# Learned estimates of DFT results for real and hypothetical materials (not calculations)

The H interstitial in rhombohedral RhGeTe3 in R-3 was studied in ML-r²SCAN+rVV10 with HSE06 band edges (remark: further charges may be stable), where its acceptor ionization energy (0/1−) equals 0.33 eV. Within ML-HSE06, monoclinic Y2Ti2SiO9 in C2/m is found to have an electronic part of the relative permittivity (εel) of 4.08. Within ML-r²SCAN and r²SCAN+rVV10, rhombohedral CaMgSe2 in R3m is found to have an electronic part of the relative permittivity (εel) of 5.12. rhombohedral KLa2Y2Al2N3 in R-3m was studied in ML-r2SCAN, where its ΔEf equals -1.05 eV/atom. Within ML-r2SCAN, the (010) surface of Sr2ZnHfS5 in Cmc21 is found to have an E_vac − E_VBM of 5.79 eV. Within ML-r²SCAN+rVV10, TaN-terminated Ta2N(11−21) with a Ce(001) overlayer (remark: this method failed a lab check) is found to have a work of separation (WoS) of 3.18 J m⁻². Within ML-r²SCAN+rVV10 with HSE06 band edges, P4/nmm PaAs2(001) on P-31m CdAs2O6(10-10), fit 2 (remark: this method failed a lab check) is found to have an electron Schottky barrier of 0.11 eV. a-(HfO2)0.541(TiO2)0.354(Al2O3)0.088(La2O3)0.017 was studied in ML-r2SCAN (remark: a learned potential made the glass), where its low-frequency dielectric constant equals 20.1. monoclinic Tm3Bi5Se3S9 in P21 was studied in ML-HSE06 (remark: 4f levels left out), where its estimated VBM–CBM gap equals 1.76 eV. a-In40Te11Se49 was studied in ML-r2SCAN (remark: a learned potential made the glass), where its low-frequency dielectric constant equals 18.9. an a-Hf0.7Ba0.3O1.7/4H-SiC gate stack was studied in ML-r²SCAN with hybrid band edges (remark: a learned potential made the glass; this method failed a lab check), where its ΔEc (Hf0.7Ba0.3O1.7 relative to 4H-SiC) equals 0.62 eV. Within ML-r²SCAN with hybrid band edges, an a-La0.9Zn0.1O1.45/3C-SiC gate stack (remark: a learned potential made the glass; this method failed a lab check) is found to have a ΔEc (La0.9Zn0.1O1.45 relative to 3C-SiC) of 2.76 eV.